Predictions of a model fitted to DFT for possibly hypothetical materials (not calculations)

Formula & Symmetry & Functional & Result \\
\hline
Sc$_{3}$Ru$_{2}$Rh & P4/mmm & ML-r2SCAN & predicted bandgap 0.00 eV \\
Ca$_{4}$Al$_{8}$CoPd$_{4}$Pt$_{3}$ & P$\bar{1}$ & ML-r2SCAN & plasma frequency 3.32 eV \\